Estimated by a model fitted to DFT

estimated HSE06 run on crystalline InGaZnO4, with Ga and Zn ordered in rows, Mg occupying one Zn site next to the Fe interstitial (remark: shallow levels aren't counted) finished: transition level below conduction band (+2/+1) = 1.31 eV
ML-HSE06 run on hafnon, HfSiO4, Ga_Hf-Si_Hf pair (remark: shallow levels aren't counted) finished: energy of the +1/0 transition below the conduction band bottom = 6.54 eV